{"formula": "Sb(0001) on Ti-ended CaTiO3(010) (orthorhombic perovskite structure)", "xc": "ML-r2SCAN+rVV10 with HSE06 band edges", "Schottky barrier to the conduction band [eV]": 1.0}
{"formula": "NaTaO3(001) (orthorhombic perovskite structure) with a Sn(100) overlayer", "xc": "ML-r2SCAN+rVV10 with HSE06 band edges", "Schottky barrier to the conduction band [eV]": 0.1}
{"formula": "KCl(110) (rock salt structure) with an Os(0001) overlayer", "xc": "ML-r2SCAN+rVV10 with HSE06 band edges", "Schottky barrier to the conduction band [eV]": 2.9}
{"formula": "YTaO4(010) (M′-fergusonite structure) with an Au(111) overlayer", "xc": "ML-r2SCAN+rVV10 with HSE06 band edges", "Schottky barrier to the conduction band [eV]": 1.9}
{"formula": "Li3PO4(010) (lithiophosphate structure) with a Nb(110) overlayer", "xc": "ML-r2SCAN+rVV10 with HSE06 band edges", "Schottky barrier to the conduction band [eV]": 3.3}
{"formula": "ZrO2(100) (polar orthorhombic hafnia structure) with a Cd(0001) overlayer", "xc": "ML-r2SCAN+rVV10 with HSE06 band edges", "Schottky barrier to the conduction band [eV]": 1.0}
{"formula": "MgWO4(010) (wolframite structure) with a RuAl(110) overlayer", "xc": "ML-r2SCAN+rVV10 with HSE06 band edges", "Schottky barrier to the conduction band [eV]": 0.7}
{"formula": "SnO2-terminated BaSnO3(001) (cubic perovskite structure) with a CuZn(110) overlayer", "xc": "ML-r2SCAN+rVV10 with HSE06 band edges", "Schottky barrier to the conduction band [eV]": 0.0}
{"formula": "ThO2(111) (fluorite structure) with an Au(001) overlayer", "xc": "ML-r2SCAN+rVV10 with HSE06 band edges", "Schottky barrier to the conduction band [eV]": 3.2}
{"formula": "La-terminated La2SiO5(010) (X1 oxyorthosilicate structure) with a CuPd(110) overlayer", "xc": "ML-r2SCAN+rVV10 with HSE06 band edges", "Schottky barrier to the conduction band [eV]": 2.9}
{"formula": "MgO(110) (rock salt structure) with a Pd(001) overlayer", "xc": "ML-r2SCAN+rVV10 with HSE06 band edges", "Schottky barrier to the conduction band [eV]": 3.6}
{"formula": "Si3N4(0001) (β-silicon nitride structure) with a Cu(001) overlayer", "xc": "ML-r2SCAN+rVV10 with HSE06 band edges", "Schottky barrier to the conduction band [eV]": 3.8}
{"formula": "LiNbO3(11−20) (lithium niobate structure) with a Mo(110) overlayer", "xc": "ML-r2SCAN+rVV10 with HSE06 band edges", "Schottky barrier to the conduction band [eV]": 0.9}
{"formula": "CdF2(111) (fluorite structure) with a Cu(111) overlayer", "xc": "ML-r2SCAN+rVV10 with HSE06 band edges", "Schottky barrier to the conduction band [eV]": 0.6}
{"formula": "Ca(001) on CeO2(111) (fluorite structure)", "xc": "ML-r2SCAN+rVV10 with HSE06 band edges", "Schottky barrier to the conduction band [eV]": 0.7}
{"formula": "LiGaO2(100) (β-NaFeO2 structure) with a Ta(110) overlayer", "xc": "ML-r2SCAN+rVV10 with HSE06 band edges", "Schottky barrier to the conduction band [eV]": 0.9}
{"formula": "LiYF4(112) (scheelite structure) with a Re(0001) overlayer", "xc": "ML-r2SCAN+rVV10 with HSE06 band edges", "Schottky barrier to the conduction band [eV]": 4.1}
{"formula": "YAlO3(100) (orthorhombic perovskite structure) with a Pt(001) overlayer", "xc": "ML-r2SCAN+rVV10 with HSE06 band edges", "Schottky barrier to the conduction band [eV]": 4.0}
{"formula": "V(110) on Sc2Si2O7(110) (thortveitite structure)", "xc": "ML-r2SCAN+rVV10 with HSE06 band edges", "Schottky barrier to the conduction band [eV]": 1.5}
{"formula": "KBr(001) (rock salt structure) with a Pb(111) overlayer", "xc": "ML-r2SCAN+rVV10 with HSE06 band edges", "Schottky barrier to the conduction band [eV]": 2.5}
{"formula": "LaAlO3(11−20) (rhombohedral perovskite structure) with an Os(0001) overlayer", "xc": "ML-r2SCAN+rVV10 with HSE06 band edges", "Schottky barrier to the conduction band [eV]": 1.9}
{"formula": "ZrSiO4(101) (zircon structure) with a Cd(0001) overlayer", "xc": "ML-r2SCAN+rVV10 with HSE06 band edges", "Schottky barrier to the conduction band [eV]": 2.6}
{"formula": "LaGaO3(010) (orthorhombic perovskite structure) with a RuAl(110) overlayer", "xc": "ML-r2SCAN+rVV10 with HSE06 band edges", "Schottky barrier to the conduction band [eV]": 2.5}
{"formula": "Al(111) on In2O3(110) (bixbyite structure)", "xc": "ML-r2SCAN+rVV10 with HSE06 band edges", "Schottky barrier to the conduction band [eV]": -0.5}
{"formula": "Sn(100) on KCl(110) (rock salt structure)", "xc": "ML-r2SCAN+rVV10 with HSE06 band edges", "Schottky barrier to the conduction band [eV]": 2.9}
{"formula": "SrO-terminated SrTiO3(001) (cubic perovskite structure) with an Al(111) overlayer", "xc": "ML-r2SCAN+rVV10 with HSE06 band edges", "Schottky barrier to the conduction band [eV]": 0.1}
{"formula": "Ta2O5(111) (B-type pentoxide structure) with a Rh(111) overlayer", "xc": "ML-r2SCAN+rVV10 with HSE06 band edges", "Schottky barrier to the conduction band [eV]": 1.5}
{"formula": "SrO(001) (rock salt structure) with a CuAu(101) overlayer", "xc": "ML-r2SCAN+rVV10 with HSE06 band edges", "Schottky barrier to the conduction band [eV]": 2.8}
{"formula": "AlF3(11−20) (rhombohedral trifluoride structure) with an Ir(111) overlayer", "xc": "ML-r2SCAN+rVV10 with HSE06 band edges", "Schottky barrier to the conduction band [eV]": 2.3}
{"formula": "Sb2O3(100) (valentinite structure) with a Ru(0001) overlayer", "xc": "ML-r2SCAN+rVV10 with HSE06 band edges", "Schottky barrier to the conduction band [eV]": 1.2}
{"formula": "Nb2O5(100) (B-type pentoxide structure) with a Zn(0001) overlayer", "xc": "ML-r2SCAN+rVV10 with HSE06 band edges", "Schottky barrier to the conduction band [eV]": 0.3}